Crystal, Symmetry, Method, Remark, Maximum zone-center phonon frequency (no LO-TO splitting) [1/cm]
orthorhombic AcInN2, Pnma, ML-r²SCAN, without LO-TO splitting, 589
monoclinic SrLaMoTcO6, Pc, ML-r2SCAN+U, without LO-TO splitting, 712
monoclinic NiMoO4, P2/c, ML-r2SCANh, without LO-TO splitting, 889
triclinic Sr3Y4Sc2Te4Se8, P1, ML-r2SCAN+rVV10, without LO-TO splitting, 247
monoclinic Ca2In2P3, C2/m, ML-r²SCAN, without LO-TO splitting, 336
tetragonal CdSi5Ag2Se3S5, I-4c2, ML-r²SCAN, without LO-TO splitting, 542
orthorhombic Li4Al2Ti5Ta4O25, Cmc21, ML-r²SCAN, without LO-TO splitting, 968
Y3ScS6, Pnnm, ML-r2SCAN+rVV10, without LO-TO splitting, 398
orthorhombic NaCuPO4, P212121, ML-r²SCAN, without LO-TO splitting, 1131
monoclinic MgTi4N6, C2/m, ML-HSE06, without LO-TO splitting, 773
orthorhombic CuBTeS, I212121, ML-r²SCAN, without LO-TO splitting, 600
monoclinic Cs2PaF7, C2/c, ML-r²SCAN, without LO-TO splitting, 531